Y2VNi8Ge4O19 in P-1, (201) surface by ML-r2SCAN meta-GGA => IP 3.78 eV
BiMgSc2O6 in R3, (3-2-12) surface by ML-r2SCAN meta-GGA => IP 5.41 eV
ZnSi3C2N2 in P-4m2, (211) surface by ML-r2SCAN meta-GGA => IP 5.16 eV
Al2GeSe in I-42d, (110) surface by ML-r²SCAN+rVV10 => IP 5.21 eV
Pa6UN12 in R-3, (01-12) surface by ML-r2SCAN meta-GGA => IP 4.28 eV
Al4NiAg2Sn2S11 in Amm2, (010) surface by ML-r2SCAN meta-GGA => IP 5.50 eV
SrSn2O3 in P21/c, (021) surface by ML-r2SCAN meta-GGA => IP 4.65 eV
Mg6As2Se3 in R-3c, (11-20) surface by ML-r²SCAN+rVV10 => IP 4.53 eV
SrHfMg2F10 in Pm, (10-1) surface by ML-r2SCAN meta-GGA => IP 9.11 eV
Zn2GeSiN4 in Pc, (010) surface by ML-r2SCAN meta-GGA => IP 5.64 eV
K3NaSn2H12O12 in P21/c, (011) surface by ML-r2SCAN meta-GGA => IP 5.38 eV
Ac2Se3 in Pnma, (100) surface by ML-r2SCAN meta-GGA => IP 5.83 eV
LaFe3O6 in Pna21, (010) surface by ML-r2SCAN meta-GGA => IP 5.29 eV
ScMnO2 in P63/mmc, (10-10) surface by ML-r2SCAN meta-GGA => IP 3.78 eV
Cs2KNaS2 in Ibam, (110) surface by ML-r²SCAN+rVV10 => IP 2.77 eV
K2Zn4S3 in C2/m, (100) surface by ML-r2SCAN meta-GGA => IP 2.88 eV